Surrogate-model predictions

Within ML-estimated HSE06, In occupying one Hf site next to C occupying one Hf site in monoclinic HfO2 (P21/c) (remark: shallow levels aren't counted) is found to have an energy of the +2/+1 transition above the valence band top of 0.5 eV.